Predictions of a model fitted to DFT for known or invented materials (not simulated directly).

Sr (111)/MgCO3 (10−14) (calcite type) stack | ML-r²SCAN+rVV10 with HSE06 band edges | electron barrier height 1.25 eV
Ni (111)/Y2SiO5 (001) (X2 oxyorthosilicate type) stack | ML-r²SCAN+rVV10 with HSE06 band edges | electron barrier height 3.39 eV
Bi (0001)/CaTiO3 (001) (orthorhombic perovskite type) stack | ML-r²SCAN+rVV10 with HSE06 band edges | electron barrier height 0.67 eV
Ni(111) on TeO2(100) (paratellurite structure) | ML-r²SCAN+rVV10 with HSE06 band edges | electron barrier height 1.95 eV
Fe (110)/BeAl2O4 (101) (olivine type) stack | ML-r²SCAN+rVV10 with HSE06 band edges | electron barrier height 4.28 eV
Pd(111) on TeO2(101) (paratellurite structure) | ML-r²SCAN+rVV10 with HSE06 band edges | electron barrier height 1.95 eV
Re (0001)/CaTiO3 (001) (orthorhombic perovskite type) stack | ML-r²SCAN+rVV10 with HSE06 band edges | electron barrier height 0.17 eV
Co(0001) on Bi2O3(010) (bismite structure) | ML-r²SCAN+rVV10 with HSE06 band edges | electron barrier height 1.15 eV
Ba (110)/SrHfO3 (001) (orthorhombic perovskite type) stack | ML-r²SCAN+rVV10 with HSE06 band edges | electron barrier height 0.85 eV
Zr (0001)/LiAlO2 (100) (γ-LiAlO2 type) stack | ML-r²SCAN+rVV10 with HSE06 band edges | electron barrier height 1.70 eV
Mg (0001)/LiGaO2 (010) (β-NaFeO2 type) stack | ML-r²SCAN+rVV10 with HSE06 band edges | electron barrier height 0.79 eV
Ag (001)/BeAl2O4 (101) (olivine type) stack | ML-r²SCAN+rVV10 with HSE06 band edges | electron barrier height 4.69 eV
W (110)/BaO (110) (rock salt type) stack | ML-r²SCAN+rVV10 with HSE06 band edges | electron barrier height -0.02 eV
Pd(111) on Zr-ended CaZrO3(010) (orthorhombic perovskite structure) | ML-r²SCAN+rVV10 with HSE06 band edges | electron barrier height 2.94 eV
NiAl (110)/YVO4 (100) (zircon type) stack | ML-r²SCAN+rVV10 with HSE06 band edges | electron barrier height 0.31 eV
Ta (110)/SnO2 (110) (rutile type) stack | ML-r²SCAN+rVV10 with HSE06 band edges | electron barrier height -0.49 eV